Hf1 Nb1 V4 in F-43m, #216 by ML-r2SCAN → modulus of hydrostatic compression 152 GPa
La2CoGa2 in C2/m by ML-r2SCAN → modulus of hydrostatic compression 52 GPa
SrCd2Cu3Sb6 in R-3m by ML-r2SCAN+rVV10 → modulus of hydrostatic compression 55 GPa
B3 Na1 O3 in Fddd, #70 by ML-r2SCAN → modulus of hydrostatic compression 42 GPa